Estimates, from a fitted model

For each compound: ML-estimated bandgap [eV]; ML-estimated thermal conductivity [W/(m K)]; ML-estimated enthalpy of formation from the elements [eV per atom]; ML-estimated modulus of compression [gigapascals]
CdGa1.98Al0.02O4 3.54 6.8 -2.02 182
CuC0.98O0.952N0.952Cl0.02 4.00 1.82 -0.29 16.9
Bi2Ca3SrS7 1.63 1.00 -1.57 50.0
RbIBr2 2.31 0.500 -1.12 9.5
B2P3Li11O13 7.51 2.99 -2.53 60
Zn0.6Hg0.4Te 0.86 1.14 -0.40 45.8
In0.01Cu0.99O 1.47 6.4 -0.79 118
Ga3Cs3Ge7S20 3.25 1.01 -0.83 24.9
S0.95O0.05 2.65 1.73 -0.07 9.3
Ba0.6La0.4FeO2.833 1.89 3.37 -2.59 141
Ag3DyCs2Te4 1.55 0.392 -0.93 25.3
CoInNd2Se6 0.90 0.90 -1.32 64
Nb6CdBi2O19 2.99 1.32 -2.45 127
Al3GdSr2O8 6.06 2.25 -3.49 104
LiBS2 4.09 9.0 -0.98 56
Ge0.2Pb0.8Se0.8S0.2 0.58 0.50 -0.45 40.3
Tl2Sn0.97Ga0.03I5.97 1.59 0.339 -0.56 14.7
RuBi2ZnBa3O9 1.42 1.14 -2.08 93
AgZnAsS3 2.12 0.65 -0.41 39.2
Zn0.08Cu0.92Fe4NiO8 1.73 5.7 -1.55 175
BaCu1.92Ag0.08SnSe4 1.59 0.72 -0.85 42.7
CsNb3Te2O12 3.49 1.33 -2.25 66
HgCdY2Se4S 1.69 0.89 -1.39 51
Ca4TeS3 3.95 5.7 -2.32 56
SrBa2O2 0.91 1.50 -2.27 30.1
YLiH4 3.11 4.52 -0.58 51
NaInSe1.42S0.58 2.61 1.21 -0.99 41.3
TlSbP2Se6 (P21) 1.75 0.63 -0.26 22.8
CoCl 2.46 3.85 -0.71 30.2
Cs2TeBr3.99Cl0.01I2 1.78 0.392 -1.09 13.6
La0.96Fe0.94Sb0.06O3 2.21 4.92 -2.83 168
Ca0.8Sr0.2IrF6 2.22 1.55 -2.60 16.5